Estimates only: a machine-learned model predicted what each named method would give, and no value below is a calculation or measurement. Some random noise has been added.

System: an overlayer of Ag(001) on Ta-ended 211 MAX-type Ta2AlC(0001) with B at 7.2 atoms per nm² at the buried interface (remark: this method has passed no lab check, and failed one on pairs that react); functional: surrogate r2SCAN+rVV10; relaxed work of separation (impurity left on the energetically preferred surface): 2.6 J/m².
With surrogate r2SCAN+rVV10, the work of separation (relaxed, with the impurity staying on whichever surface gives the lower energy) for a film of Be(0001) on Nb-ended aluminium diboride-type NbB2(0001) with H at a coverage of 0.38 ML at the interface (remark: this method has passed no lab check, and failed one on pairs that react) is about 2.8 J/m2.
Modelling the Nb(110)/MgO(001) (rock salt structure) interface after the addition of B impurities at 7.1e14 cm⁻² (remark: this method failed a lab check: a work of adhesion's change between two substrates) with surrogate r2SCAN+rVV10, one finds that the work of adhesion (energy per area to part the interface into relaxed surfaces, leaving the impurity where the energy is lower) is 0.96 J/m².
System: the AgMg(110)/GaN(10-10) (wurtzite structure) interface after the addition of an amount of B equivalent to 0.42 ML (remark: this method failed its lab check); functional: surrogate r2SCAN+rVV10; relaxed interfacial work of separation: 1.8 J/m².
Applied to a film of Au(111) on Nb2O5(111) (B-type pentoxide structure) with B at an areal density of 7.9 nm^-2 at the interface (remark: this method failed a lab check: a work of adhesion's change between two substrates), surrogate r2SCAN+rVV10 gives the relaxed work of adhesion as 1.4 J/m2.
For the Pt(001)-on-LiCl(001) (rock salt structure) interface carrying S at a dose of 8.7e14 cm^-2 (remark: this method failed a lab check: a work of adhesion's change between two substrates), the relaxed separation work at the surrogate r2SCAN+rVV10 level of theory is 0.5 J/m2.
[surrogate r2SCAN+rVV10] The work of separation after relaxation for the TiAl(101)/baddeleyite-type HfO2(111) interface after the addition of O at 0.43 monolayer coverage (remark: this method failed a lab check: a work of adhesion's change between two substrates) is 1.4 J/m2.
Q: What is the surrogate r2SCAN relaxed film-substrate work of separation for Ta(110) bonded to Al-ended 211 MAX-type Ti2AlN(0001) with 5.2e14 O atoms per square centimetre in between (remark: not checked against measurements)? A: 1.9 J/m².
Property: work of separation after relaxation; system: the Ni(111)-on-HfSiO4(100) (zircon structure) interface carrying 0.40 ML of N (remark: this method failed a lab check: a work of adhesion's change between two substrates); surrogate r2SCAN+rVV10 value: about 1.1 J/m2.
The short answer is that the surrogate r2SCAN relaxed adhesion energy (work per area to split the interface, minimized over which surface keeps the impurity) for Ir(111) on A-type sesquioxide-type La2O3(0001) with 5.6 atoms/nm² of Al where the two meet (remark: not checked against measurements) is 1.7 J/m².
For a system consisting of an overlayer of Ni(111) on N-ended Ta2N(-12-11) (ε-Fe2N structure) with 4.9 S atoms per square nanometre at the buried interface (remark: this method has passed no lab check, and failed one on pairs that react), the surrogate r2SCAN+rVV10 relaxed work of separation is 2.1 J/m².
At the surrogate r2SCAN level, the separation energy per unit area (after relaxation, impurity kept on the side that minimizes the energy) for rock salt-type ZrC(110) coated with Mo(110), with B at 0.78 monolayer coverage at the boundary (remark: not checked against measurements) is 4.0 J/m².
Estimated relaxed work of separation for a film of Ba(110) on Sc2O3(110) (bixbyite structure) with 2.9 S atoms per square nanometre at the interface (remark: this method failed a lab check: a work of adhesion's change between two substrates) (surrogate r2SCAN+rVV10): about 0.9 J/m².
We consider Si-ended A15-type V3Si(111) coated with TiN(001), with 11.5 atoms/nm² of H at the boundary (remark: not checked against measurements), for which the surrogate r2SCAN relaxed interfacial work of separation is 0.68 J/m2.
Our surrogate r2SCAN+rVV10 estimate of the relaxed separation work for a layer of Pt(001) on a substrate of baddeleyite-type HfO2(-111) with 4.6e14 B atoms per square centimetre sandwiched between them (remark: this method failed a lab check: a work of adhesion's change between two substrates) is 1.5 J/m2.
In surrogate r2SCAN+rVV10, the work of separation (relaxed separated slabs minus the joined interface, per unit area, with the impurity on its preferred side) associated with In(101) on TaN(110) (rock salt structure) with F impurities at 9.2e14 cm⁻² trapped beneath the film (remark: this method has passed no lab check, and failed one on pairs that react) is 0.4 J/m².
The relaxed separation work that surrogate r2SCAN assigns to Li(110) deposited over 4.8 B atoms per square nanometre on rock salt-type ZrN(001) (remark: not checked against measurements) is 1.7 J/m2.
According to surrogate r2SCAN, the relaxed work of adhesion for the W(110)/YAlO3(010) (orthorhombic perovskite structure) boundary decorated with C at a dose of 2.7e14 cm^-2 (remark: not checked against measurements) equals 1.9 J/m².
